The numbers that follow are not calculations or measurements: all are machine-learned estimates of what the specified method would give. Some random noise has been added.

The binding energy (positive if they attract) (between neutral defects) obtained with surrogate HSE06 for a substitutional tungsten impurity next to sodium at an interstitial site in diamond-cubic germanium (Fd-3m, cubic) is 1.0 eV.
At the surrogate HSE06 level, the capture energy (drop in energy on adding one neutral interstitial to the neutral cluster) for a single B interstitial bound to a single B4V defect in silicon-I is 4.0 eV.
Here the complex binding energy (energy released on pairing) for neutral defects for Pt at an interstitial site neighboring a Ti substitutional in Ge (germanium) is given by surrogate HSE06 as about 1.7 eV.
As for interstitial vanadium bound to a vacant site bordered by three S in substitutional positions in diamond-cubic Ge (Fd-3m, no. 227), the trap binding energy (last interstitial only, all species neutral, positive if trapped) with surrogate HSE06 comes out at 3.31 eV.
In the surrogate HSE06 description of a single Al3InV defect in Ge, the total binding energy (neutral cluster relative to all its separate neutral parts, positive if bound) is 2.6 eV.
In the case of a pair made of a N interstitial defect and a C interstitial defect in silicon-I, the binding energy of the complex (neutral pair from neutral constituents, isolated defects minus complex) from surrogate HSE06 is about 2.6 eV.
Surrogate HSE06 predicts the pair binding energy (positive if bound) for neutral pair from neutral constituents for a complex of substitutional Hf on the Si site and Mn in an interstitial position in zinc blende Si0.5Ge0.5 (compositionally ordered alloy) to be 0.9 eV.
The surrogate HSE06 binding energy Eb for neutral pair from neutral constituents (positive if bound) for the complex formed by a substitutional Ba atom and a substitutional P atom (BaSi–PSi) in diamond cubic silicon (No. 227) is 1.69 eV.
Surrogate HSE06 pairing energy (neutral defects, energy cost of separating the pair) for an Au–Au defect pair (Au_i–Au_i) in Ge: 1.49 eV.
For the E_b (isolated defects minus complex) for neutral defects for the (S_i + Te_Ge) complex in diamond-cubic germanium, the surrogate HSE06 value is about 0.7 eV.
For oxygen substituting for silicon adjacent to manganese substituting for silicon (O(Si)–Mn(Si)) in zinc-blende GeSi (compositionally ordered alloy), surrogate HSE06 gives the binding energy Eb (isolated defects minus complex) for neutral pair from neutral constituents as about 1.8 eV.
The table lists the surrogate HSE06 binding energy (positive if they attract) (between neutral defects) for substitutional vanadium on the germanium site paired with an interstitial zirconium atom in zinc-blende Si0.5Ge0.5 (modeled as an ordered alloy) as 1.92 eV.
Checked the surrogate HSE06 overall cluster binding energy (all species neutral, positive when more stable than the fully separated parts) for the SiAsV cluster in germanium and got 1.41 eV.
